Machine-learning estimates, not calculations

We ran estimated DFT (r2SCAN) on diffusion of interstitial Mg in tetragonal zirconia (space group P42/nmc) (+2 charge state) and found that its migration barrier is 2.11 eV.
We ran ML-predicted DFT (r2SCAN) on B migration by the interstitial mechanism in Y2O3 (space group Ia-3) (bixbyite, charge +1) and found that its migration barrier is 1.51 eV.
When vacancy-assisted diffusion of substitutional P on Hf sites in monoclinic hafnium oxide (space group P21/c) (-3 charge state) is calculated with estimated DFT (r2SCAN), the migration barrier is 4.59 eV.
When diffusion of interstitial Mn in gallium nitride (neutral) is calculated with estimated hybrid DFT (HSE06), the migration barrier is 0.99 eV.
When diffusion of interstitial Pt in β-silicon nitride (space group P63/m) (+2 charge state) is calculated with ML-estimated DFT (r2SCAN), the migration barrier is 0.61 eV.
We ran estimated DFT (r2SCAN) on diffusion of interstitial As in zircon-type ZrSiO4 (space group I41/amd) (+3 charge state) and found that its migration barrier is 1.34 eV.
When vacancy-assisted diffusion of substitutional As on Ta sites in WC-type tantalum nitride (space group P-6m2) is calculated with ML-estimated DFT (r2SCAN), the migration barrier is 3.36 eV.
When vacancy-assisted diffusion of substitutional Si on C sites in diamond-cubic carbon (space group Fd-3m) (-1 charge state) is calculated with surrogate DFT (r2SCAN), the migration barrier is 7.51 eV.